Estimates for ideal, clean interfaces

According to ML-r2SCAN+rVV10, diiridium phosphide (111) [Fm-3m]/silver molybdate (111) [Fd-3m] (remark: this method failed a lab check: work of separation) has a work of separation of 1.16 J/m².
According to ML-r2SCAN+rVV10, Fd-3m YRh2(100) on Im-3m Mo(100) has a work of separation of 4.42 J/m².